Rough figures, taken from calculations and perturbed at random

BeO (P63mc), Hf migration by the interstitial mechanism, wurtzite, charge +4
functional: approximate HSE06
kinetic barrier to long-range diffusion (within the (0 0 1) plane): 1.79 eV

ZrO2 (P21/c), interstitial Mo, q = +2, monoclinic, unpaired electrons: 2
functional: approximate HSE06
remark: In HSE06 the form with 0 unpaired electrons is 0.13 eV lower, and its own barrier is 3.35 eV
hopping barrier for long-range diffusion (along [1 0 1]): 2.93 eV